Machine-learning estimates, not calculations

surrogate HSE06 hybrid DFT predicts that As on Ga's site next to O on N's site in wurtzite GaN (P63mc) (remark: shallow levels aren't counted) has a transition level (+1/+3) above E_v of 1.29 eV.

ML-estimated HSE06 hybrid DFT gives the N_i-N_O associate in baddeleyite-type HfO2 (remark: shallow levels aren't counted) a transition level (-2/0) above E_v of 3.35 eV.

ML-HSE06 hybrid DFT gives the Ni_i-Re_Hf associate in hafnon (HfSiO4) (remark: shallow levels aren't counted) a transition level (+3/+4) above E_v of 1.47 eV.

estimated r2SCAN meta-GGA gives vacancy-assisted diffusion of substitutional indium on tantalum sites in Ta (No. 229) (bcc) a migration barrier of 1 eV.

ML-estimated HSE06 hybrid DFT predicts that B on Hf's site next to In on Zr's site in HfZrO4 (Pc) (an ordered alloy) (remark: shallow levels aren't counted) has a transition level (-4/-2) above E_v of 5.36 eV.

estimated HSE06 hybrid DFT predicts that the N_i-V_Si associate in Si2N2O (No. 36) (remark: shallow levels aren't counted) has a donor level (0/+1) above E_v of 1.81 eV.

ML-predicted HSE06 hybrid DFT predicts that an interstitial cobalt atom next to substitutional vanadium on the silicon site in 4H-SiC (remark: shallow levels aren't counted) has a double donor level (+1/+2) below E_c of 2.48 eV.

ML-estimated HSE06 hybrid DFT predicts that the Y_Zn-In_Zn associate in wurtzite ZnO has a pair binding energy (energy cost of separating the pair) for (In_Zn–Y_Zn)^{+2} formed from In_Zn^{+1} + Y_Zn^{+1} of -0.46 eV.